Estimated by a model fitted to DFT

[estimated r2SCAN+rVV10] magnesium silicon arsenide (101) on top of potassium tantalate (110): separation work = 1.24 J/m²
[estimated r2SCAN+rVV10] I4/mmm MoSi2(101) on R-3m Sb2Te2Se(0001) (remark: this method failed a lab check: work of separation): separation work = 0.67 J/m²
[estimated r2SCAN+rVV10] I4/m Ti4O5(100) on Pm-3m RbCaF3(100) (remark: this method failed a lab check: work of separation): separation work = 0.98 J/m²
[estimated r2SCAN+rVV10] P4/mmm TaRu(101) on Fm-3m TbTe(100): separation work = 2.03 J/m²
[estimated r2SCAN+rVV10] titanium nitride (100) on top of ErNiSb(110) (remark: this method failed a lab check: work of separation): separation work = 1.54 J/m²
[estimated r2SCAN+rVV10] iridium(111) deposited on K-terminated potassium magnesium fluoride (001) (remark: this method failed a lab check: a work of adhesion's change between two substrates): ideal work of separation (W_sep) = 0.41 J/m²
[estimated r2SCAN+rVV10] chromium aluminum carbide (0001) on top of tin dioxide (101) (remark: this method failed a lab check: work of separation): separation work = 3.8 J/m²
[estimated r2SCAN+rVV10] osmium(0001) on top of indium fluoride (0001) (remark: this method failed a lab check: work of separation): separation work = 1.2 J/m²
[estimated r2SCAN+rVV10] LaZn(110) on top of HgCdTe₂(100) [zincblende (110)] (remark: this method failed a lab check: work of separation): separation work = 1.71 J/m²
[estimated r2SCAN+rVV10] silicon(111) on top of zinc metatitanate (0001): separation work = 1.42 J/m²
[estimated r2SCAN+rVV10] SrZn₂As₂(101̄1) on top of lithium arsenide (101̄0): separation work = 0.67 J/m²
[estimated r2SCAN+rVV10] MgCu₂(100) on top of CaGeN₂(001) (remark: this method failed a lab check: work of separation): separation work = 1.89 J/m²